BaCaSnTe2Ru (P21/c) / ML-r2SCAN (remark: without LO-TO splitting) / highest Γ-point phonon frequency: 239 cm-1
tetragonal HfMnLi<sub>2</sub>O<sub>4</sub> (P4<sub>1</sub>) / ML-r2SCAN+U (remark: without LO-TO splitting) / highest Γ-point phonon frequency: 689 cm-1
KGaSe2 (C2/c) / ML-r2SCAN+rVV10 (remark: without LO-TO splitting) / highest Γ-point phonon frequency: 280 cm-1
L21 InNi<sub>2</sub>Sc / ML-r2SCAN (remark: without LO-TO splitting) / highest Γ-point phonon frequency: 229 cm-1
Ba5Y8Mn4O21 (I4/m) / ML-r2SCAN+U (remark: without LO-TO splitting) / highest Γ-point phonon frequency: 595 cm-1
lanthanum zirconium oxide pyrochlore / ML-r2SCAN (remark: without LO-TO splitting) / highest Γ-point phonon frequency: 735 cm-1
orthorhombic LaGaO<sub>3</sub> (Pna2<sub>1</sub>) / ML-r2SCAN+rVV10 (remark: without LO-TO splitting) / highest Γ-point phonon frequency: 718 cm-1
cubic Pd<sub>4</sub>BiSc<sub>2</sub>Mg (Fm-3m) / ML-r2SCAN (remark: without LO-TO splitting) / highest Γ-point phonon frequency: 223 cm-1
monoclinic Nb<sub>8</sub>Al<sub>7</sub>MnO<sub>31</sub>F (Cm) / ML-r2SCAN (remark: without LO-TO splitting) / highest Γ-point phonon frequency: 940 cm-1
Na4Cr2O8·3H2O (Fdd2) / ML-r2SCAN (remark: without LO-TO splitting) / highest Γ-point phonon frequency: 3562 cm-1
trigonal V<sub>2</sub>SrF<sub>12</sub> (P3m1) / ML-r2SCAN+rVV10 (remark: without LO-TO splitting) / highest Γ-point phonon frequency: 783 cm-1
Cs₃ZnH₅ (I4/mcm, no. 140) / ML-r2SCAN (remark: without LO-TO splitting) / highest Γ-point phonon frequency: 1507 cm-1
Zn5Ga2Te8 (I-4m2) / ML-r2SCAN+rVV10 (remark: without LO-TO splitting) / highest Γ-point phonon frequency: 226 cm-1
orthorhombic AlScLa<sub>6</sub>O<sub>12</sub> (Fdd2) / ML-r2SCAN+U (remark: without LO-TO splitting) / highest Γ-point phonon frequency: 717 cm-1
monoclinic silver antimony diselenide (AgSbSe<sub>2</sub>) (C2/c) / ML-r2SCAN+rVV10 (remark: without LO-TO splitting) / highest Γ-point phonon frequency: 203 cm-1
tetragonal Co<sub>8</sub>In<sub>3</sub>AlMn<sub>4</sub> (I4/mcm) / ML-r2SCAN (remark: without LO-TO splitting) / highest Γ-point phonon frequency: 312 cm-1
orthorhombic CuNa<sub>2</sub>Se (Cmcm) / ML-r2SCAN (remark: without LO-TO splitting) / highest Γ-point phonon frequency: 265 cm-1
triclinic CdCs<sub>3</sub>Te<sub>3</sub> (P-1) / ML-r2SCAN+rVV10 (remark: without LO-TO splitting) / highest Γ-point phonon frequency: 177 cm-1
NaBrO2·3H2O (P-1) / ML-r2SCAN+rVV10 (remark: without LO-TO splitting) / highest Γ-point phonon frequency: 3719 cm-1
monoclinic Np<sub>4</sub>KO<sub>12</sub> (C2/m) / ML-r2SCAN+U (remark: without LO-TO splitting) / highest Γ-point phonon frequency: 825 cm-1
orthorhombic Ag<sub>2</sub>TeO<sub>2</sub> (Immm) / ML-r2SCAN (remark: without LO-TO splitting) / highest Γ-point phonon frequency: 542 cm-1
orthorhombic SnIn<sub>6</sub>Li<sub>2</sub>K<sub>2</sub>GeS<sub>14</sub> (Pmn2<sub>1</sub>) / ML-r2SCAN (remark: without LO-TO splitting) / highest Γ-point phonon frequency: 396 cm-1
monoclinic PaTl<sub>2</sub>LiTe<sub>4</sub> (P2/m) / ML-r2SCAN+rVV10 (remark: without LO-TO splitting) / highest Γ-point phonon frequency: 207 cm-1
hexagonal TbLiGe (P-62m) / ML-r2SCAN (remark: without LO-TO splitting) / highest Γ-point phonon frequency: 394 cm-1
tetragonal silver(I) selenate (Ag<sub>2</sub>SeO<sub>4</sub>) (I-42m) / ML-r2SCAN (remark: without LO-TO splitting) / highest Γ-point phonon frequency: 811 cm-1
trigonal Bi<sub>6</sub>Sc<sub>4</sub>Te<sub>3</sub>Se<sub>2</sub>O<sub>10</sub> (P-3m1) / ML-r2SCAN (remark: without LO-TO splitting) / highest Γ-point phonon frequency: 589 cm-1
trigonal dicalcium germanate (Ca<sub>2</sub>GeO<sub>4</sub>) (P-3c1) / ML-r2SCAN (remark: without LO-TO splitting) / highest Γ-point phonon frequency: 768 cm-1
hexagonal Nb<sub>5</sub>Y<sub>4</sub>Si<sub>3</sub>C<sub>11</sub> (P6<sub>3</sub>/m) / ML-r2SCAN (remark: without LO-TO splitting) / highest Γ-point phonon frequency: 903 cm-1
monoclinic ZrGa<sub>4</sub>SrN<sub>6</sub> (Cm) / ML-PBEsol (remark: without LO-TO splitting) / highest Γ-point phonon frequency: 758 cm-1
orthorhombic Zn<sub>2</sub>SiP<sub>4</sub> (Pnma) / ML-r2SCAN (remark: without LO-TO splitting) / highest Γ-point phonon frequency: 526 cm-1
orthorhombic GaInPb<sub>2</sub>S<sub>5</sub> (Cmc2<sub>1</sub>) / ML-r2SCAN (remark: without LO-TO splitting) / highest Γ-point phonon frequency: 365 cm-1
double perovskite NbScCa<sub>2</sub>O<sub>6</sub> / ML-r2SCAN (remark: without LO-TO splitting) / highest Γ-point phonon frequency: 797 cm-1